Machine-learning estimates, not calculations

Pbam Bi2Al4O9(100) on P-4m2 AlGaAs2(100) [zincblende (110)] / ML-predicted r2SCAN+rVV10 / ideal work of separation (W_sep) 1.28 J/m^2
rhombohedral PdCoO₂(0001) on rock-salt NdSb(100) / ML-predicted r2SCAN+rVV10 / ideal work of separation (W_sep) 3.31 J/m^2